Crystal; Space group; Method; Result
monoclinic Pd3Sr2O8; C2/m; ML-HSE06; high-frequency dielectric constant 5.4
K3Pr3Ta3SiAg3O17; P4/nmm; ML-r2SCAN; high-frequency dielectric constant 4.1
orthorhombic Sc2BaSe4; Pnma; ML-r2SCAN; high-frequency dielectric constant ε∞ (r2SCAN) 7.4
hexagonal Fe2MnZr2NaF17; P6_3/mmc; ML-HSE06; high-frequency dielectric constant 2.2
Sn7Ge15IrSbO48; P1; ML-r2SCAN; high-frequency dielectric constant 3.7
Li2PbO2; C2/c; ML-r2SCAN; high-frequency dielectric constant ε∞ (r2SCAN) 4.6
monoclinic GaRb2IO6; P2_1/c; ML-r2SCAN; high-frequency dielectric constant ε∞ (r2SCAN) 3.6
monoclinic ScCoCu2O5; Cc; ML-HSE06; high-frequency dielectric constant 5.3
tetragonal FeNa6Cl8; I4/mmm; ML-HSE06; high-frequency dielectric constant 2.5
C3H5CuIN3S; P21/c; ML-HSE06; high-frequency dielectric constant 3.2
triclinic Se2Li; P1; ML-r²SCAN and r²SCAN+rVV10; high-frequency dielectric constant 7.8
cubic Cu3Y3Sb4; I-43d; ML-r²SCAN and HSE06; high-frequency dielectric constant 21
orthorhombic BeHf3Lu8Se19; Cmcm; ML-r²SCANh; high-frequency dielectric constant 6.7
monoclinic Hf5Ga4O16; C2/m; ML-r2SCAN; high-frequency dielectric constant ε∞ (r2SCAN) 4.0
triclinic NbZnMgLaN4; P1; ML-r2SCAN; high-frequency dielectric constant 6.4
tetragonal Ba8Sb4SF2; I4/mmm; ML-HSE06; high-frequency dielectric constant 7.1
monoclinic Li6Rb2B9N6O6F5; Cc; ML-HSE06; high-frequency dielectric constant 2.5
triclinic SnB4Sb4Pb3Se16; P1; ML-r²SCAN and r²SCAN+rVV10; high-frequency dielectric constant 10
cubic Pb3CaS4; Pm-3m; ML-r2SCAN; high-frequency dielectric constant 12
rhombohedral Sc3RbO5; R32; ML-HSE06; high-frequency dielectric constant 3.6
monoclinic SnHfSi2O7; C2; ML-HSE06; high-frequency dielectric constant 3.7
NdRhO3; Pnma; ML-r2SCAN; high-frequency dielectric constant 9
rhombohedral Zn2BeMn3Mg13S19; R-3; ML-r2SCAN; high-frequency dielectric constant 5.4
monoclinic NiMg2SiO5; C2/m; ML-HSE06; high-frequency dielectric constant 3.0
tetragonal Al2Ge2O7; P4_12_12; ML-HSE06; high-frequency dielectric constant 3.0
monoclinic Zn6BeCaO8; P2_1/c; ML-r2SCAN; high-frequency dielectric constant ε∞ (r2SCAN) 3.9
tetragonal Sn5Al6Zn5As16; P-4; ML-r2SCAN; high-frequency dielectric constant ε∞ (r2SCAN) 11
tetragonal NbAlCu2Te4; I-4; ML-r2SCAN; high-frequency dielectric constant ε∞ (r2SCAN) 12
triclinic NbInCa2O6; P-1; ML-HSE06; high-frequency dielectric constant 4.1
monoclinic SnPo2Se6; C2/m; ML-r²SCAN and r²SCAN+rVV10; high-frequency dielectric constant 14
monoclinic As2S3; C2/m; ML-r2SCAN; high-frequency dielectric constant 12
monoclinic Zn3As2O8; P2_1/c; ML-r²SCAN+U and HSE06; high-frequency dielectric constant 3.1